Approximate values from a learned model:

Calculations on La3CuSi5 (space group I41md) with ML-DFT (PBEsol) yield a states at Fermi level of 0.42 per eV per atom.
Calculations on SnNi6Zr2 (space group P-1) with ML-DFT (r2SCAN) yield a states at Fermi level with spin-orbit coupling of 0.7 per eV per atom.
Calculations on CuC10N2H8I2Cl2 (space group P-1) with ML-r2SCAN+rVV10 shifted to the HSE06 gap yield an onset of direct absorption at 10 per μm of 4.3 eV.
Calculations on Ag2BeSnSe4 (space group I-4) with ML-hybrid DFT (HSE06) yield a birefringence of 0.03.